Properties predicted by machine learning for real and hypothetical materials (not first-principles results).

Compound & Space group & Case & Functional & Result \\
\hline
Be4MgTe5 & P21/m & calculated at 300 K & ML-r²SCAN & median relaxation time τ of the heat carriers 42 ps \\
Ca2GaTaO6 & P21/c & - & ML-r²SCAN shifted to the HSE06 gap & absorption threshold for vertical transitions at α = 1 μm⁻¹ 6.12 eV \\
Lu5KTe8 & C2/m & - & ML-r²SCAN+rVV10 & E(VB) − E(VB−1) 0.009 eV \\
Y2PdV & P4/mmm & - & ML-r²SCAN & luminous transmittance T_lum for a 10 nm thin film 29.8 % \\
Sc7In2CN4 & P-3m1 & - & ML-r²SCAN & net magnetic moment μ 0.001 μB/atom \\
RuGa2Cr2Al10Ca3 & F-43m & - & ML-r²SCAN & lowest plasmon excitation energy 14.8 eV \\
Tl5KBr6 & C2/m & - & ML-r²SCAN+rVV10 & θD 105 K \\
MgIrPdSc & C2/m & - & ML-r²SCAN & luminous transmittance T_lum for a 10 nm thin film 30.4 % \\
Fe4SmLa3O12 & R-3 & - & ML-r²SCAN+U & ΔEf with SOC -2.82 eV atom⁻¹ \\
Al4Ga2Sc3 & C2/m & - & ML-r²SCAN & R(450 nm) 51.7 % \\
LiTa8W4N16 & P4/mmm & - & ML-r²SCAN & C33 573 GPa \\
OsY2GeSi & C2/m & - & ML-r²SCAN & ρλ product along the best axis 26.9 ×10⁻¹⁶ Ω m² \\
BiRhF6 & R-3 & - & ML-r²SCAN & Fröhlich α (holes) 6.9 \\
Pb7Sb8S19 & C2/c & - & ML-r²SCAN+rVV10 and PBEsol+U & ionic contribution to the dielectric constant 53 \\
GaAg2BO4 & I-4 & - & ML-r²SCAN & Young's modulus E 96 GPa \\
TiNb3O6 & P6322 & - & ML-r²SCAN+U & density 5.90 g/cc \\